Predictions of a model fitted to DFT for known or invented materials (not calculations):

ML-r2SCAN+rVV10 run on ScVO4(101) on top of SrPd5(10-10) (remark: this method failed a lab check) finished: ideal work of separation = 1.5 J/m²
ML-r2SCAN+rVV10 run on BaPdS2(110) on top of Ca3WO6(001), lattice match 3 (remark: this method failed a lab check) finished: ideal work of separation = 0.9 J/m²
ML-r2SCAN+rVV10 run on PbZrO3(011) on top of Y6WO12(01-12) (remark: this method failed a lab check) finished: ideal work of separation = 2.0 J/m²
ML-r2SCAN+rVV10 run on Cu(110) on top of CuGaS2(110) (remark: this method failed a lab check) finished: ideal work of separation = 1.6 J/m²
ML-r2SCAN+rVV10 run on Ca3BiN(110) on top of ZrSi2(021) (remark: this method failed a lab check) finished: ideal work of separation = 1.1 J/m²
ML-r2SCAN+rVV10 run on SrCuAs(10-12) on top of NbAs2(10-1) (remark: this method failed a lab check) finished: ideal work of separation = 1.4 J/m²
ML-r2SCAN+rVV10 run on BaNb4O6(001) on top of rhombohedral Al2O3(0001) (remark: this method failed a lab check) finished: ideal work of separation = 1.8 J/m²
ML-r2SCAN+rVV10 run on Fe3Si(110) on top of CaP(10-10) (remark: this method failed a lab check) finished: ideal work of separation = 2.2 J/m²